{"formula": "amorphous In61H16Ga12Si11 oxide", "xc": "ML-r2SCAN with HSE06's shift", "remark": "a learned potential made the glass; this method failed a lab check", "predicted E_g (Tauc) [eV]": 2.64}
{"formula": "film of silver(111) [Fm-3m] on AgScSe2(0001) [P-3m1], lattice match 3", "xc": "ML-r2SCAN+rVV10 with HSE06 band edges", "remark": "this method failed a lab check", "electron Schottky barrier [eV]": 0.93}
{"formula": "Sr0.5Ca0.5Hf0.75Sn0.25O3/potassium metaantimonate on a (001) PbHfO3 substrate", "xc": "an ML model of a dielectric-dependent hybrid + SOC", "remark": "this method failed a lab check", "E_c(KSbO3) - E_c(Sr0.5Ca0.5Hf0.75Sn0.25O3) [eV]": -4.04}
{"formula": "crystalline NTaC2/a-ZrO2 stack, with 4.5 O/nm² at the interface", "xc": "ML-r2SCAN", "remark": "a learned potential made the glass; this method failed a lab check", "effective gate work function φ_m,eff [eV]": 4.06}
{"formula": "monoclinic SbAsO3", "sg": "P2_1/c", "xc": "ML-r2SCAN+rVV10", "hole mass [m₀]": 2.56}
{"formula": "triclinic Li2CuGe2SbAs4", "sg": "P-1", "xc": "ML-r2SCAN+rVV10", "B_0 [GPa]": 39.0}
{"formula": "Ge39S33Se19Te9 glass", "xc": "ML-r2SCAN+rVV10", "remark": "a learned potential made the glass", "dens. [g/cc]": 3.89}
{"formula": "tetragonal cesium tetraperoxotantalate", "sg": "I-42m", "xc": "ML-r2SCAN", "static k value": 8.5}